LaRuPd2Si4 in R-3m; ML-r2SCAN meta-GGA; reflectivity for light of wavelength 450 nm 43.2 %
Ba1 Ru5 V4 in No. 44; ML-r2SCAN meta-GGA; reflectivity for light of wavelength 450 nm 62.8 %
Au2 Ca1 Y1 in No. 194; ML-r2SCAN meta-GGA; reflectivity for light of wavelength 450 nm 38.6 %
MnIrB3 in Cmcm; ML-r2SCAN meta-GGA; reflectivity for light of wavelength 450 nm 48.0 %